Every entry in this file is a machine-learned estimate of what the listed functional would return, not a calculated or measured result. Some random noise has been added.

In estimated DFT-HSE06, the binding energy of the complex (> 0 is attractive) for neutral defects associated with Ca on Ti's site next to interstitial Nb in anatase TiO2 (I41/amd) is 4.7 eV.
Density functional theory with estimated DFT-HSE06 puts the complex binding energy (> 0 is attractive) for neutral defects for the Pd_i–H_i pair in GaAs at 1.07 eV.
The binding energy of the complex for neutral pair from neutral constituents (> 0 is attractive) obtained with estimated DFT-HSE06 for silver replacing lanthanum paired with the zirconium interstitial (Ag_La–Zr_i) in rhombohedral LAO is about 8.76 eV.
In this work, the complex binding energy for neutral pair from neutral constituents (energy cost of separating the pair) for the Br$_{O}$–P$_{Ge}$ complex in α-quartz GeO$_{2}$ at the estimated DFT-HSE06 level is 0.70 eV.
For the binding energy (positive if they attract) (between neutral defects) of interstitial Hf next to interstitial Na in ceria (CeO2) (Fm-3m), estimated DFT-HSE06 yields 1.21 eV.
When a F interstitial defect adjacent to substitutional Sb on the Ti site in tetragonal STO is treated with estimated DFT-HSE06, the Eb (positive means attraction) for neutral defects is 3.1 eV.
The estimated DFT-HSE06 prediction for the binding energy for neutral pair from neutral constituents (isolated defects minus complex) of interstitial chlorine complexed with a palladium atom occupying a scandium lattice site in cubic Sc₂O₃ is 1.5 eV.
Note on the Pd–Si complex (PdGa–SiO) in beta-gallium sesquioxide (C2/m): binding energy (positive if they attract) (between neutral defects) with estimated DFT-HSE06 is 3.3 eV.
Within the estimated DFT-HSE06 approximation, the binding energy Eb for neutral pair from neutral constituents (positive if bound) for a zirconium atom occupying an aluminum lattice site complexed with interstitial cobalt in AlN (aluminium nitride) takes the value 0.3 eV.
The estimated DFT-HSE06 value of the complex binding energy for neutral defects (energy cost of separating the pair) for the fluorine–chromium complex (F<sub>i</sub>–Cr<sub>i</sub>) in 2H-tungsten(IV) sulfide (#194) is 2.3 eV.
Note that the estimated DFT-HSE06 binding energy (positive if they attract) (between neutral defects) for the Cu(Zn)-Na(i) complex in zinc telluride (ZnTe) (No. 216) is 2.1 eV.
Entry for the (Pt_Mo + N_S) complex in 2H-molybdenum disulphide: estimated DFT-HSE06 binding energy Eb for neutral pair from neutral constituents (energy cost of separating the pair) = 0.6 eV.
The short answer is that the estimated DFT-HSE06 association energy for neutral pair from neutral constituents (positive if bound) for Bi on P's site next to interstitial Sc in zinc-blende InP (F-43m) is 0.40 eV.
